Estimated by a model fitted to DFT

{"compound": "R-3m Pt3Te4(0001) on Pm-3m LaSn3(111)", "method": "surrogate r²SCAN+rVV10", "work of separation (WoS) [J/m^2]": 0.92}
{"compound": "Pm-3m Ni3Si(111) on I41md NbP(001)", "method": "surrogate r²SCAN+rVV10", "work of separation (WoS) [J/m^2]": 4.42}
{"compound": "Pbam Ru5Si3(010) on R-3m GaGeTe(0001)", "method": "surrogate r²SCAN+rVV10", "remark": "this method failed a lab check: work of separation", "work of separation (WoS) [J/m^2]": 0.87}
{"compound": "NiAl(111)/SrCl2(110) junction", "method": "surrogate r²SCAN+rVV10", "remark": "this method failed a lab check: work of separation", "work of separation (WoS) [J/m^2]": 0.76}
{"compound": "Cmcm NiB(110) on Fm-3m Cu(110)", "method": "surrogate r²SCAN+rVV10", "work of separation (WoS) [J/m^2]": 3.04}
{"compound": "RhTe(10-10)/TiO2(112) (I4_1/amd) junction", "method": "surrogate r²SCAN+rVV10", "remark": "this method failed a lab check: work of separation", "work of separation (WoS) [J/m^2]": 0.26}
{"compound": "Rh(100)/Pd(111) junction", "method": "surrogate r²SCAN+rVV10", "work of separation (WoS) [J/m^2]": 4.26}
{"compound": "F-43m BAs(110) on Fm-3m Na2Se(110)", "method": "surrogate r²SCAN+rVV10", "work of separation (WoS) [J/m^2]": 0.61}